Machine-learning estimates, not calculations

## MgO in Fm-3m, Hf on Mg's site next to interstitial N
ML-estimated HSE06 results
remark: shallow levels aren't counted
(0/1−) charge transition level below the CBM: 0.32 eV

## HfO2 in #29, Fe–La complex (Fe_i–La_Hf)
ML-estimated HSE06 results
remark: shallow levels aren't counted
(1−/3−) charge transition level below the CBM: 0.6 eV